Machine-learning estimates, not calculations

Calculations on an orthorhombic zirconium digermanide (010)/cubic scandium dodecaboride (100) stack with ML-predicted r2SCAN+rVV10 yield a work of separation of 3.31 J/m2.

With ML-predicted r2SCAN+rVV10, we obtain for an orthorhombic Pd3Te2 (021)/cubic thorium dioxide (111) stack (remark: this method failed a lab check: work of separation) a work of separation of 0.8 J/m2.

With ML-predicted r2SCAN+rVV10, we obtain for a cubic SrTl (100)/orthorhombic Pt2Ge3 (100) stack a work of separation of 2.1 J/m2.

Calculations on a fcc copper (100)/wolframite-type indium niobate (110) stack with ML-predicted r2SCAN+rVV10 (remark: this method failed a lab check: work of separation) yield a work of separation of 1.41 J/m2.

Calculations on P4/mbm V3B2(201) on Im-3m Ta(110) with ML-predicted r2SCAN+rVV10 yield a work of separation of 5.57 J/m2.

With ML-predicted r2SCAN+rVV10, we obtain for a L12-ordered CuAu3 (100)/MgCu2-type NdPt2 (111) stack a work of separation of 3.08 J/m2.

Calculations on an orthorhombic cobalt monoboride (110)/hexagonal cadmium (0001) stack with ML-predicted r2SCAN+rVV10 yield a work of separation of 2.09 J/m2.

Calculations on a CaCu5-type ThIr5 (0001)/cubic magnesium selenide (100) stack with ML-predicted r2SCAN+rVV10 (remark: this method failed a lab check: work of separation) yield a work of separation of 1.95 J/m2.

Calculations on an α-Co2Si (001)/tetragonal TaRu (101) stack with ML-predicted r2SCAN+rVV10 yield a work of separation of 4.5 J/m2.

Calculations on P-6m2 ZrTe(10-10) on Fd-3m Bi2Ru2O7(111) with ML-predicted r2SCAN+rVV10 yield a work of separation of 0.63 J/m2.

Calculations on a film of copper (111) on yttrium orthosilicate (001) with ML-predicted r2SCAN+rVV10 (remark: this method failed a lab check: a work of adhesion's change between two substrates) yield a work of separation of 0.9 J/m2.

Calculations on an orthorhombic AlGaN2 (010) [wurtzite (10-10)]/M-GdNbO4 (110) stack with ML-predicted r2SCAN+rVV10 yield a work of separation of 1.48 J/m2.

With ML-predicted r2SCAN+rVV10, we obtain for a tetragonal Nb3Si2 (100)/D03 LaMg3 (110) stack a work of separation of 2.55 J/m2.

Calculations on a GdFeO3-type SRO (010)/tetragonal tin monoxide (001) stack with ML-predicted r2SCAN+rVV10 (remark: this method failed a lab check: work of separation) yield a work of separation of 1.21 J/m2.

Calculations on an antifluorite dirhodium phosphide (100)/monoclinic neodymium disulfide (010) stack with ML-predicted r2SCAN+rVV10 (remark: this method failed a lab check: work of separation) yield a work of separation of 2.42 J/m2.

Calculations on a monoclinic molybdenum dioxide (100)/face-centered cubic platinum (100) stack with ML-predicted r2SCAN+rVV10 yield a work of separation of 2.09 J/m2.